# Estimates from a network trained on simulations for materials that may not exist (not first-principles results)

crystal, space group, functional, onset of direct absorption at 10 per μm [eV]
RbTiO(NO3)3, "P21/c, No. 14", ML-r²SCAN+rVV10 shifted to the HSE06 gap, 4.8
BaLaBr2Cl3, P2/c, ML-r²SCAN+rVV10 shifted to the HSE06 gap, 5.7
Li2TlCa4InO8, I4mm, ML-r²SCAN+rVV10 shifted to the HSE06 gap, 4.0
Li5VO4, "P-1, No. 2", ML-r²SCAN+U shifted to the HSE06 gap, 5.0
Sr3In3TaSi2O14, P321, ML-r²SCAN shifted to the HSE06 gap, 5.8
Rb5VO4, "P-1, No. 2", ML-r²SCAN+U shifted to the HSE06 gap, 4.1
strontium magnesium tungstate (Sr2MgWO6), "P21/c, No. 14", ML-r²SCAN+rVV10 shifted to the HSE06 gap, 4.9
Si6H9NO5S, "P21, No. 4", ML-r²SCAN+rVV10 shifted to the HSE06 gap, 7.2
Ba4SrSn5O15, "R-3m, No. 166", ML-r²SCAN shifted to the HSE06 gap, 4.5
CsMgPdF5, Imma, ML-r²SCAN shifted to the HSE06 gap, 5.6
K4ZnTe2, "P4/n, No. 85", ML-r²SCAN shifted to the HSE06 gap+SOC, 2.5
C24H28B2S16O2Sr, P-1, ML-r²SCAN+rVV10 shifted to the HSE06 gap, 3.2
MgMn2(NbO4)2F2, "P1, No. 1", ML-r²SCAN+U shifted to the HSE06 gap, 4.1
Cr(SbF4)2, "C2/m, No. 12", ML-r²SCAN+rVV10 shifted to the HSE06 gap, 5.8
LiK2SnH5, Immm, ML-r²SCAN shifted to the HSE06 gap+SOC, 2.8
Sr8LaTa4Bi3Se24, "C2/c, No. 15", ML-r²SCAN shifted to the HSE06 gap, 2.1
CrLu5O12, C2, ML-r²SCAN+U shifted to the HSE06 gap, 1.9
Y3Bi5Se2O10, "P-1, No. 2", ML-r²SCAN shifted to the HSE06 gap+SOC, 2.6
KEuNb4O12, "P21, No. 4", ML-r²SCAN shifted to the HSE06 gap, 4.0
B2P2H10, "P1, No. 1", ML-r²SCAN+rVV10 shifted to the HSE06 gap, 7.0
CsRb3Ta2Pb2, "Pm, No. 6", ML-r²SCAN shifted to the HSE06 gap+SOC, 1.2
HfGeSe3, "C2/m, No. 12", ML-r²SCAN+rVV10 shifted to the HSE06 gap, 2.1
BaLiVS4, "P21/m, No. 11", ML-r²SCAN+rVV10 shifted to the HSE06 gap, 2.7
LaGe2NbO8, "I-4m2, No. 119", ML-r²SCAN shifted to the HSE06 gap, 4.9
Ge3Te2Se, "P3m1, No. 156", ML-r²SCAN+rVV10 shifted to the HSE06 gap, 1.2
KNaI2, R-3m, ML-r²SCAN+rVV10 shifted to the HSE06 gap, 5.7
Ac2NiMnO6, "Fm-3m, No. 225", ML-r²SCAN+U shifted to the HSE06 gap, 3.4
Sn26H38Se3N3O10, "Pmn21, No. 31", ML-r²SCAN+rVV10 shifted to the HSE06 gap, 2.3
BeAs2O6, "P-31m, No. 162", ML-r²SCAN shifted to the HSE06 gap, 6.1
BiGa3(LaO3)4, "R32, No. 155", ML-r²SCAN shifted to the HSE06 gap+SOC, 4.3
Ag9SnIr3Pb3F24, Cm, ML-r²SCAN shifted to the HSE06 gap, 3.6
CrSbF6, "R-3, No. 148", ML-r²SCAN+U shifted to the HSE06 gap, 4.0